Properties predicted by machine learning for real and hypothetical materials (not simulated directly)

[ML-HSE] CuGa7Zn10Ba17 [R3m]: estimated band gap = 0.0 eV
[ML-HSE] Cd3Gd2PrRb3Te9 [Cmcm] (remark: 4f levels left out): estimated band gap = 2.0 eV